Output of a DFT surrogate for known or invented materials (not simulated directly).

formula  method  remark  result
amorphous Si0.77La0.23O1.885  ML-r2SCAN  a learned potential made the glass  predicted energy gap including band tails 4.52 eV
amorphous Ge8S92  ML-r2SCAN+D3  a learned potential made the glass  predicted gap without tail states 2.51 eV
amorphous Ga0.17Si0.22Se0.61  ML-HSE06  a learned potential made the glass  predicted gap without tail states 2.67 eV
amorphous Si0.1As0.64Te0.26  ML-r2SCAN+D3  a learned potential made the glass  predicted gap without tail states 1.20 eV
a-Si-S-Ge (39 at.% S and 17 at.% Ge, balance Si)  ML-HSE06  a learned potential made the glass  predicted gap without tail states 2.15 eV
amorphous Al0.73Si0.22Y0.05O1.61  ML-r2SCAN  a learned potential made the glass  predicted energy gap including band tails 4.34 eV
amorphous Ge0.22As0.06Sb0.06Te0.41Se0.25  ML-r2SCAN+D3  a learned potential made the glass  predicted gap without tail states 1.15 eV
amorphous Si0.57Mg0.29Y0.14O1.64  ML-HSE06  a learned potential made the glass  predicted energy gap including band tails 5.63 eV
amorphous SiMgOxNy (Si:Mg = 64:36, O:N = 79:21)  ML-r2SCAN  a learned potential made the glass  predicted energy gap including band tails 3.53 eV
amorphous Sc0.68Si0.32O1.66  ML-HSE06  a learned potential made the glass  predicted energy gap including band tails 5.43 eV
amorphous AlGaOxNy (Al:Ga = 69:31, O:N = 91:9)  ML-r2SCAN  a learned potential made the glass  predicted energy gap including band tails 3.18 eV
amorphous Mg78As22 oxynitride with 39% N  ML-HSE06  a learned potential made the glass  predicted energy gap including band tails 3.24 eV
amorphous Si63Ti37 oxide  ML-HSE06  a learned potential made the glass  predicted energy gap including band tails 4.68 eV
amorphous Sb0.23Te0.32Se0.45  ML-r2SCAN+D3  a learned potential made the glass  predicted gap without tail states 0.98 eV
amorphous Si0.69La0.23Al0.08O1.845  ML-r2SCAN  a learned potential made the glass  predicted energy gap including band tails 4.48 eV
amorphous Ge0.04Te0.71Se0.25  ML-HSE06  a learned potential made the glass  predicted gap without tail states 1.26 eV
amorphous Ge0.08Si0.13As0.22Se0.57  ML-r2SCAN+D3  a learned potential made the glass  predicted gap without tail states 1.86 eV
amorphous Ge0.09As0.31Sb0.1Te0.38Se0.12  ML-r2SCAN+D3  a learned potential made the glass  predicted gap without tail states 1.14 eV
amorphous Si94Sr6 oxynitride with 13% N  ML-r2SCAN  a learned potential made the glass  predicted energy gap including band tails 3.84 eV
amorphous SiAlOxNy (Si:Al = 79:21, O:N = 85:15)  ML-HSE06  a learned potential made the glass  predicted energy gap including band tails 5.13 eV
amorphous GeMgOxNy (Ge:Mg = 90:10, O:N = 79:21)  ML-r2SCAN  a learned potential made the glass  predicted energy gap including band tails 2.74 eV
amorphous Ge67Al20Y7Ta6 oxynitride with 36% N  ML-r2SCAN  a learned potential made the glass  predicted energy gap including band tails 2.80 eV
amorphous AlSiYOxNy (Al:Si:Y = 38:34:28, O:N = 85:15)  ML-r2SCAN  a learned potential made the glass  predicted energy gap including band tails 3.72 eV
amorphous Ge0.06Sb0.32S0.62  ML-r2SCAN+D3  a learned potential made the glass  predicted gap without tail states 1.95 eV